Estimated by a model fitted to DFT

We ran ML-predicted r2SCAN+rVV10 on a film of Pt2Si(101) on HfSe3(101) (remark: this method failed a lab check: work of separation) and found that its ideal work of separation is 1.03 J/m2.
When Pnma Pd3B(010) on P-62m CaP(10-10) is calculated with ML-predicted r2SCAN+rVV10 (remark: this method failed a lab check: work of separation), the ideal work of separation is 2.16 J/m2.
We ran ML-predicted r2SCAN+rVV10 on a film of Cu(111) on SnSb2Te4(0001) (remark: this method failed a lab check: work of separation) and found that its ideal work of separation is 1.18 J/m2.
We ran ML-predicted r2SCAN+rVV10 on a film of Re(10-10) on NiSi2(110) and found that its ideal work of separation is 4.32 J/m2.
When a film of PtSi(011) on VNi3(001) is calculated with ML-predicted r2SCAN+rVV10, the ideal work of separation is 3.75 J/m2.
We ran ML-predicted r2SCAN+rVV10 on Pnma IrGe(001) on I41/amd TiO2(101) (remark: this method failed a lab check: work of separation) and found that its ideal work of separation is 0.85 J/m2.
We ran ML-predicted r2SCAN+rVV10 on Pm-3m TiRe(100) on Cmcm InBr(010) (remark: this method failed a lab check: work of separation) and found that its ideal work of separation is 1.63 J/m2.
When P-3m1 Ta2C(01-11) on C2/c SnNb2O6(100) is calculated with ML-predicted r2SCAN+rVV10 (remark: this method failed a lab check: work of separation), the ideal work of separation is 1.31 J/m2.
When Re(0001) on Ti-ended Ti2SnC(0001) (211 MAX structure) is calculated with ML-predicted r2SCAN+rVV10 (remark: this method has passed no lab check, and failed one on pairs that react), the ideal work of separation is 5.24 J/m2.
We ran ML-predicted r2SCAN+rVV10 on Pm-3m YAg(110) on Pm-3n V3Sn(110) and found that its ideal work of separation is 3.27 J/m2.
When a film of CrO2(100) on NbO(100) is calculated with ML-predicted r2SCAN+rVV10, the ideal work of separation is 3.71 J/m2.
When a film of KLaO2(10-14) on BeS(110) is calculated with ML-predicted r2SCAN+rVV10, the ideal work of separation is 0.77 J/m2.
When a film of TiTc(110) on Sn(100) is calculated with ML-predicted r2SCAN+rVV10, the ideal work of separation is 3.29 J/m2.
When Im-3m Nb(100) on P213 RuSi(110) is calculated with ML-predicted r2SCAN+rVV10 (remark: this method failed a lab check: work of separation), the ideal work of separation is 4.77 J/m2.
When a film of HoTl(111) on Hf(0001) is calculated with ML-predicted r2SCAN+rVV10, the ideal work of separation is 2.71 J/m2.
We ran ML-predicted r2SCAN+rVV10 on a film of PtP2(110) on LaScO3(001) and found that its ideal work of separation is 1.45 J/m2.